compound, symmetry, method, estimated band gap [eV]
tetragonal Co5Sb4, I4/m, ML-DFT-r2SCAN, 0.00